Output of a DFT surrogate for materials that may not exist (not calculations).

[ML-r2SCAN, quasi-harmonic to first order] Y2Al (space group P63/mmc): direction-averaged linear expansion coefficient αL(300 K) computed with the r2SCAN functional = 11 ×10⁻⁶ K⁻¹
[ML-r2SCANh] Ba3Mn2O7 (space group I4/mmm): static εr = 30
[an ML model of the study of adsorption in HSE06 (starting from r2SCAN's structures)] Zn5Be3 (space group P4/mmm), (110) slab: ΔE_F* (HSE06) = -1.3 eV
[ML-r2SCAN+rVV10] Rb4CdSb2 (space group R-3m): modulus of elasticity in shear = 5 GPa
[ML-r2SCAN] CaFePtGe2 (space group Fmm2), neutral Ca monovacancy, Ca-rich: energy of formation = 3.2 eV
[ML-r2SCAN+rVV10 with HSE06 band edges] Sr(111) in contact with lithiophosphate-type Li3PO4(110): Schottky barrier to the conduction band = 2.6 eV
[ML-r2SCAN] Sc5Ru (space group P4/mmm): bulk modulus B = 68 GPa
[ML-r2SCAN+rVV10 with HSE06 band edges] hexagonal MoS2(0001) with an orthorhombic Cs2S3(010) overlayer: Ev(film) - Ev(substrate) = 0.6 eV
[ML-r2SCAN] Pt(I) alloy at 550 K: free energy of grain boundary segregation = -1.0 eV
[ML-r2SCAN+rVV10] 1L-PdSe2/TiTe2 interface: work of separation without relaxation = 0.3 J m⁻²
[ML-r2SCAN] crystalline Zr3HfN4 on amorphous ZrO2 with 2 O/nm² between them (remark: a learned potential made the glass): ideal work of separation with unrelaxed surfaces = 4.4 J m⁻²
[ML-r2SCAN+rVV10] α-B6O(01-12)/tetragonal BaWO4(001) interface (remark: this method failed a lab check): separation work = 2.0 J m⁻²
[ML-r2SCAN] Sc3Mn3In3SiB12 (space group Immm): estimated band gap = 0.0 eV
[ML-r2SCAN, averaged at 300 K, over all directions] orthorhombic LaRhO3: average effective mass of holes = 2.2 m₀
[ML-r2SCAN] Pb69Al14W5Si12 amorphous alloy (at.%) (remark: a learned potential made the glass): dens. = 8.1 g/cm3
[ML-HSE06] YZn3As3 (space group Ama2), As monovacancy (remark: further charges may be stable): (+1/0) thermodynamic transition level above the valence band edge = 0.7 eV